Approximate values: calculated results with some random noise added.

Modelling the sulfur–vacancy pair moving on the nitrogen sublattice in wurtzite AlN (q = +2) (remark: The guest and the vacancy have formal charges of one sign, so they may repel, and be kept together only by the definition) with approximate DFT-r2SCAN, one finds that the ΔEm for migration in the (0 0 1) plane is about 4.94 eV.
With exchange and correlation described by approximate DFT-r2SCAN, the upper-bound migration barrier for 3D percolation for the molybdenum–vacancy pair moving on the tantalum sublattice in WC-type TaN is 3.5 eV.
With approximate DFT-r2SCAN, the segregation energy E_seg from the In₀.₅Al₀.₅As interior for zinc incorporated on aluminum, gallium or indium sites at the interface between In₀.₅Al₀.₅As and the In₀.₅Ga₀.₅As(001) substrate (1.44×10¹⁴ per cm²) is -0.10 eV.
This section concerns the S_O-C_O complex in alpha-quartz SiO₂, whose pair binding energy for (C_O–S_O)× formed from C_O× + S_O× (energy released on pairing) in approximate DFT-r2SCAN is about 0.5 eV.
Modelling the NaCl(100)/CaF₂(111) heterojunction with approximate r2SCAN+rVV10 with HSE06 band edges, one finds that the valence band offset Ev(film) − Ev(substrate) is about 2.42 eV.
The approximate r2SCAN (Ansatz, on a learned potential's structure, coarse mesh, spin orbit: True) prediction for the E_seg per defect of a Σ9(114) grain boundary in W (structure 2) with Cl at both interstitial site 2 and the spacious substitutional site is about -3.30 eV.
Estimated energy of segregation from the bulk for the antimony impurity occupying silicon site 4 in plane 4, surrounded by 4 Si, at an amorphous Ti₀.₅₀Si₀.₅₀ contact on silicon (sample 14) (approximate HSE06 + spin-orbit coupling): about -0.7 eV.
The short answer is that the approximate r2SCAN+rVV10 W_sep for SiC₂N₄(110) covered by RbI(110) is about 0.0 J m-2.
For reference, the approximate DFT-HSE06 pair binding energy for EF at the VBM (energy released on pairing) for the v_Zn-P_Te complex in cubic ZnTe (remark: the host may rearrange around P_Te–v_Zn(+1); P_Te–v_Zn can rearrange into a lower defect) is about 1.11 eV.
For reference, the approximate DFT-r2SCAN upper-bound migration barrier for 3D percolation for Pd migration by the interstitial mechanism in La2O3 (P-3m1, hexagonal, charge +2) is 2.35 eV.
The approximate DFT-HSE06 data give the pair binding energy for neutral defects (energy released on pairing) for Si on Al's site next to Si on Al's site in zinc-blende AlAs (F-43m) as 1.00 eV.
[approximate PBE0] The (4+/2+) thermodynamic transition level above the valence band edge for the v_O-N_O complex in hexagonal La₂O₃ (P3̄m1, No. 164) (remark: a level of N_O–v_O may be missing) is about 2.1 eV.
The table lists the approximate DFT-r2SCAN E_seg (from bulk Si) for Ga substituting for Ge or Si at the Si₀.₅Ge₀.₅/Si(001) heterointerface (0.84×10¹⁴ per cm²) (remark: the alloy is an ordered stand-in) as -0.27 eV.
